Surrogate-model predictions

{"compound": "P41212 SiO2(001) on F-43m BAs(110)", "method": "ML-r2SCAN+rVV10", "work of separation [J m-2]": 1.47}
{"compound": "hexagonal beryllium oxide (112̄0) with a rutile-type iridium oxide (100) overlayer", "method": "ML-r2SCAN+rVV10", "remark": "this method failed a lab check: work of separation", "work of separation [J m-2]": 0.38}
{"compound": "orthorhombic ruthenium diarsenide (010) with a rhombohedral diyttrium carbide (0001) overlayer", "method": "ML-r2SCAN+rVV10", "remark": "this method failed a lab check: work of separation", "work of separation [J m-2]": 2.79}
{"compound": "orthorhombic hafnium disilicide (010) with a CsCl-type TiRe(100) overlayer", "method": "ML-r2SCAN+rVV10", "work of separation [J m-2]": 5.8}
{"compound": "orthorhombic zirconium pentatelluride (010) with a MAX-phase Ti₂GaN(0001) overlayer", "method": "ML-r2SCAN+rVV10", "work of separation [J m-2]": 2.19}
{"compound": "rhombohedral antimony telluride (0001) with an α-Co₂Si(101) overlayer", "method": "ML-r2SCAN+rVV10", "remark": "this method failed a lab check: work of separation", "work of separation [J m-2]": 1.9}
{"compound": "orthorhombic silicon diselenide (110) with a hexagonal nickel arsenide (101̄1) overlayer", "method": "ML-r2SCAN+rVV10", "remark": "this method failed a lab check: work of separation", "work of separation [J m-2]": 0.69}
{"compound": "tetragonal NbPd₃(001) with a cubic LaRh₂(100) overlayer", "method": "ML-r2SCAN+rVV10", "work of separation [J m-2]": 4.5}
{"compound": "P213 ZrOS(110) on P-4m2 AlGaAs2(112) [zincblende (110)]", "method": "ML-r2SCAN+rVV10", "work of separation [J m-2]": 1.42}
{"compound": "monoclinic Nb₂Se₃(101̄) with a cubic LiZn(110) overlayer", "method": "ML-r2SCAN+rVV10", "work of separation [J m-2]": 1.14}
{"compound": "cubic scandium monosulfide (100) with an orthorhombic perovskite SRO(010) overlayer", "method": "ML-r2SCAN+rVV10", "work of separation [J m-2]": 3.12}
{"compound": "tetragonal barium tritelluride (100) with a CsCl-type PrMg(100) overlayer", "method": "ML-r2SCAN+rVV10", "remark": "this method failed a lab check: work of separation", "work of separation [J m-2]": 2.47}
{"compound": "rhombohedral RbSmO₂(0001) with a hexagonal NbAu₂(101̄0) overlayer", "method": "ML-r2SCAN+rVV10", "remark": "this method failed a lab check: work of separation", "work of separation [J m-2]": 0.71}
{"compound": "Pm-3m BaMoO3(110) on P63/mcm Hf5Al3N(10-10)", "method": "ML-r2SCAN+rVV10", "work of separation [J m-2]": 2.39}
{"compound": "platinum(001)/niobium pentoxide (110) (B-type pentoxide type) interface", "method": "ML-r2SCAN+rVV10", "remark": "this method failed a lab check: a work of adhesion's change between two substrates", "work of separation [J m-2]": 1.13}
{"compound": "Im-3m Ta(100) on Pm-3m ScPt3(100)", "method": "ML-r2SCAN+rVV10", "work of separation [J m-2]": 5.18}